These calculated values have been blurred a little, so none is exact

According to approximate DFT-HSE06, the C_O-W_In complex in cubic In2O3 (remark: a level of C_O–W_In may be missing) has a pair binding energy for C_O^+2 + W_In^+3 + 4 e⁻ → (C_O-W_In)^+1 (> 0 is attractive) of 2.64 eV.
At the approximate DFT-HSE06 level, the W_Hf-Zr_Hf complex in monoclinic HfO2 (P21/c) shows a pair binding energy for W_Hf^+2 + Zr_Hf^0 → (W_Hf-Zr_Hf)^+2 (> 0 is attractive) of -0.39 eV.
According to approximate DFT-HSE06, the Sr_Hf-Sr_Hf complex in ordered Hf0.5Zr0.5O2 (Pc) (chemically ordered alloy) (remark: the host may rearrange around Sr_Hf–Sr_Hf(0)) has a pair binding energy for Sr_Hf^0 + Sr_Hf^0 → (Sr_Hf-Sr_Hf)^0 (> 0 is attractive) of 0.86 eV.
At the approximate DFT-HSE06 level, the V_N-V_Si complex in sinoite (Si2N2O) (remark: v_N–v_Si can rearrange into a lower defect; v_N can rearrange into a lower defect; a lower state of v_Si(+1) may be missing; v_Si can rearrange into a lower defect) shows a pair binding energy for V_N^+1 + V_Si^+1 → (V_N-V_Si)^+2 (> 0 is attractive) of 2.22 eV.
At the approximate DFT-HSE06 level, Be on Ga's site next to Ca on Ga's site in wurtzite GaN (P63mc) shows a pair binding energy for Be_Ga^0 + Ca_Ga^0 → (Be_Ga-Ca_Ga)^0 (> 0 is attractive) of 1.34 eV.
According to approximate DFT-HSE06, the C_O-Hf_Si complex in α-quartz SiO2 (remark: C_O–Hf_Si(+2) may not be converged; the host may rearrange around C_O–Hf_Si(+2)) has a pair binding energy for C_O^+2 + Hf_Si^0 → (C_O-Hf_Si)^+2 (> 0 is attractive) of 1.21 eV.
According to approximate DFT-HSE06, the Si_Ga-V_In complex in ZnGaInO4 (P2/m) (chemically ordered alloy) (remark: Si_Ga–v_In(+1) can rearrange into a lower defect; the host may rearrange around Si_Ga–v_In(+1); Si_Ga–v_In can rearrange into a lower defect; the host may rearrange around v_In(0)) has a pair binding energy for Si_Ga^+1 + V_In^0 → (Si_Ga-V_In)^+1 (> 0 is attractive) of 0.29 eV.
According to approximate DFT-HSE06, the Hf_Zr-Ta_Zr complex in monoclinic ZrO2 has a pair binding energy for Hf_Zr^0 + Ta_Zr^+1 → (Hf_Zr-Ta_Zr)^+1 (> 0 is attractive) of -0.22 eV.
According to approximate DFT-HSE06, S on O's site next to Si on Ga's site in beta-Ga2O3 (C2/m) (remark: S_O–Si_Ga(+5) has rearranged away from the named sites; S_O–Si_Ga(+5) may not be converged; the host may rearrange around S_O–Si_Ga(+5); S_O(+4) may not be converged; the host may rearrange around S_O(+4)) has a pair binding energy for S_O^+4 + Si_Ga^+1 → (S_O-Si_Ga)^+5 (> 0 is attractive) of -2.11 eV.
At the approximate DFT-HSE06 level, the Sb_Si-O_i complex in zinc-blende Si0.5Ge0.5 (chemically ordered alloy) shows a pair binding energy for Sb_Si^+1 + O_i^0 + 2 e⁻ → (Sb_Si-O_i)^-1 (> 0 is attractive) of 0.09 eV.
At the approximate DFT-HSE06 level, the C_Si-Mg_Si complex in 4H-SiC (P63mc) shows a pair binding energy for neutral defects (> 0 is attractive) of 0.21 eV.
At the approximate DFT-HSE06 level, the O_As-V_As complex in zinc-blende GaAs (remark: the host may rearrange around O_As–v_As(+2); O_As–v_As can rearrange into a lower defect; v_As can rearrange into a lower defect) shows a pair binding energy for O_As^+1 + V_As^+1 → (O_As-V_As)^+2 (> 0 is attractive) of 0.33 eV.
According to approximate DFT-HSE06, the V_O-V_O complex in hafnon (HfSiO4) has a pair binding energy for V_O^-2 + V_O^-2 → (V_O-V_O)^-4 (> 0 is attractive) of -0.1 eV.
According to approximate DFT-HSE06, the N_Ge-Si_Ge complex in diamond-cubic Ge (Fd-3m) has a pair binding energy for N_Ge^-1 + Si_Ge^0 → (N_Ge-Si_Ge)^-1 (> 0 is attractive) of 0.33 eV.
At the approximate DFT-HSE06 level, Be on Al's site next to C on As's site in zinc-blende AlAs (F-43m) (remark: Be_Al–C_As(0) may not be converged) shows a pair binding energy for Be_Al^-1 + C_As^-1 + 2 h⁺ → (Be_Al-C_As)^0 (> 0 is attractive) of -0.51 eV.
According to approximate DFT-HSE06, F on O's site next to interstitial H in tetragonal SrTiO3 (I4/mcm) (remark: sensitive to the host's soft mode; the perfect host can distort, which the reference lacks) has a pair binding energy for Fermi level at the host's own trapped hole's level (> 0 is attractive) of -0.16 eV.
At the approximate DFT-HSE06 level, the V_Sb-H_i complex in zinc-blende GaSb (F-43m) (remark: v_Sb–H_i(-1) can rearrange into a lower defect; v_Sb–H_i can rearrange into a lower defect; v_Sb can rearrange into a lower defect; the host may rearrange around H_i(-1)) shows a pair binding energy for V_Sb^0 + H_i^-1 → (V_Sb-H_i)^-1 (> 0 is attractive) of 1.72 eV.
At the approximate DFT-HSE06 level, the Al_Ti-Y_Ti complex in anatase TiO2 (remark: the host may rearrange around Y_Ti(+1)) shows a pair binding energy for Al_Ti^-1 + Y_Ti^+1 → (Al_Ti-Y_Ti)^0 (> 0 is attractive) of 0.84 eV.
At the approximate DFT-HSE06 level, the As_C-Mg_C complex in C (Fd-3m) shows a pair binding energy for E_F at midgap (> 0 is attractive) of 2.83 eV.
According to approximate DFT-HSE06, the Br_Te-V_Cd complex in zinc-blende CdTe has a pair binding energy for neutral defects (> 0 is attractive) of 1.93 eV.
According to approximate DFT-HSE06, the Ag_Zn-Cl_O complex in B4 ZnO has a pair binding energy for neutral defects (> 0 is attractive) of 2.08 eV.
At the approximate DFT-HSE06 level, the La_Al-V_O complex in corundum (Al2O3) shows a pair binding energy for La_Al^0 + V_O^-1 → (La_Al-V_O)^-1 (> 0 is attractive) of 2.36 eV.
According to approximate DFT-HSE06, Ca on Al's site next to Ge on Al's site in wurtzite AlN (P63mc) has a pair binding energy for E_F at the VBM (> 0 is attractive) of -0.51 eV.
At the approximate DFT-HSE06 level, the P_Si-Y_Zr complex in zircon (ZrSiO4) shows a pair binding energy for P_Si^-1 + Y_Zr^-1 → (P_Si-Y_Zr)^-2 (> 0 is attractive) of 0.23 eV.